Within ML-r²SCAN+rVV10 shifted to the HSE06 gap, Ag₈Y₂O₇ (silver yttrium oxide) (P2₁/c) is found to have an onset of direct absorption at 10 per μm of 3.01 eV.

Within ML-r²SCAN shifted to the HSE06 gap, NaHgN (F-43m) is found to have an onset of direct absorption at 10 per μm of 1.96 eV.

Within ML-r²SCAN+rVV10 shifted to the HSE06 gap, C₁₆H₂₄MnN₆O₁₂ (P1̄) is found to have an onset of direct absorption at 10 per μm of 4.48 eV.

Rb₂In₂B₂P₄O₁₆(OH)₂ (P1̄) was studied in ML-r²SCAN shifted to the HSE06 gap, where its onset of direct absorption at 10 per μm equals 7.74 eV.

Hg(HF)₂(PF₆)₂ (P1̄) was studied in ML-r²SCAN+rVV10 shifted to the HSE06 gap, where its onset of direct absorption at 10 per μm equals 7.47 eV.

BiGaSO6 (P-31c) was studied in ML-r²SCAN shifted to the HSE06 gap with spin–orbit coupling, where its onset of direct absorption at 10 per μm equals 4.02 eV.

Within ML-r²SCAN shifted to the HSE06 gap, NaZn₂O(BO₃) (P2₁/c) is found to have an onset of direct absorption at 10 per μm of 5.68 eV.

Within ML-r²SCAN shifted to the HSE06 gap, Ca2Si7SnP10Pb (P21) is found to have an onset of direct absorption at 10 per μm of 2.41 eV.

Within ML-r²SCAN+rVV10 shifted to the HSE06 gap, Mn₁₈H₁₄I₄N₂O₆ (P1̄) is found to have an onset of direct absorption at 10 per μm of 3.55 eV.

Within ML-r²SCAN+rVV10 shifted to the HSE06 gap, ZrH₁₂C₁₃S₃O₄ (C2) is found to have an onset of direct absorption at 10 per μm of 3.43 eV.

AgZn2AlTe4 (P-42m) was studied in ML-r²SCAN+rVV10 shifted to the HSE06 gap, where its onset of direct absorption at 10 per μm equals 3.03 eV.

Within ML-r²SCAN shifted to the HSE06 gap with spin–orbit coupling, Sm₅AgTe₈ (samarium silver telluride) (I4̄) is found to have an onset of direct absorption at 10 per μm of 1.94 eV.

MgGa₂SiO₆ (P1̄) was studied in ML-r²SCAN shifted to the HSE06 gap, where its onset of direct absorption at 10 per μm equals 6.42 eV.

Within ML-r²SCAN shifted to the HSE06 gap, Rb₃Sr₂PuO₆ (rubidium strontium plutonium oxide) (C2/m) is found to have an onset of direct absorption at 10 per μm of 5.08 eV.

Ba3Mg2Sr2Sb4 (Pmm2) was studied in ML-r²SCAN+rVV10 shifted to the HSE06 gap, where its onset of direct absorption at 10 per μm equals 1.51 eV.

Al₇GaCo₂O₁₄ (aluminum gallium cobalt oxide) (Cmcm) was studied in ML-r²SCAN+U shifted to the HSE06 gap, where its onset of direct absorption at 10 per μm equals 6.43 eV.

Within ML-r²SCAN+rVV10 shifted to the HSE06 gap, Zr₃SCl₇ (P3m1) is found to have an onset of direct absorption at 10 per μm of 1.81 eV.

Cu₃AuAl₄Te₈ (copper gold aluminum telluride) (P1) was studied in ML-r²SCAN+rVV10 shifted to the HSE06 gap, where its onset of direct absorption at 10 per μm equals 2.65 eV.

Within ML-r²SCAN+U shifted to the HSE06 gap, MnInF₃ (manganese indium fluoride) (Ama2) is found to have an onset of direct absorption at 10 per μm of 3.75 eV.

Rb₂Hf(BO₃)₂ (R3̄m) was studied in ML-r²SCAN shifted to the HSE06 gap, where its onset of direct absorption at 10 per μm equals 7.32 eV.

Rb3CrH6 (R-3) was studied in ML-r²SCAN shifted to the HSE06 gap, where its onset of direct absorption at 10 per μm equals 5.63 eV.

Within ML-r²SCAN shifted to the HSE06 gap, Mg₆GeO₈ (P6₃/mmc) is found to have an onset of direct absorption at 10 per μm of 6.30 eV.

Mg₃Mn₂PtO₉ (magnesium manganese platinum oxide) (R3̄m) was studied in ML-r²SCAN+U shifted to the HSE06 gap, where its onset of direct absorption at 10 per μm equals 3.30 eV.

Sr₂ScGaSe₅ (strontium scandium gallium selenide) (Cmc2₁) was studied in ML-r²SCAN+rVV10 shifted to the HSE06 gap, where its onset of direct absorption at 10 per μm equals 3.29 eV.

Within ML-r²SCAN+rVV10 shifted to the HSE06 gap, SrYAgTe₃ (strontium yttrium silver telluride) (Cmcm) is found to have an onset of direct absorption at 10 per μm of 2.77 eV.

Within ML-r²SCAN+U shifted to the HSE06 gap, Cu₂Fe₅(VO₄)₆ (P1̄) is found to have an onset of direct absorption at 10 per μm of 1.83 eV.

Sr₂Ca₃Ti₈Al₆O₃₀ (P3̄) was studied in ML-r²SCAN shifted to the HSE06 gap, where its onset of direct absorption at 10 per μm equals 5.02 eV.

Within ML-r²SCAN+rVV10 shifted to the HSE06 gap, Cs₄PrDy₂BiSeS₇ (Cm) is found to have an onset of direct absorption at 10 per μm of 3.48 eV.

K₂NaScP₂ (potassium sodium scandium phosphide) (Ibam) was studied in ML-r²SCAN+rVV10 shifted to the HSE06 gap, where its onset of direct absorption at 10 per μm equals 2.88 eV.

C₁₀H₂₂O₂ (P2₁/c) was studied in ML-r²SCAN+rVV10 shifted to the HSE06 gap, where its onset of direct absorption at 10 per μm equals 8.43 eV.

Ca₂H₂S₂IBr (Pbcn) was studied in ML-r²SCAN+rVV10 shifted to the HSE06 gap, where its onset of direct absorption at 10 per μm equals 5.45 eV.

GeTeAs₂RuS (Cmm2) was studied in ML-r²SCAN shifted to the HSE06 gap, where its onset of direct absorption at 10 per μm equals 1.81 eV.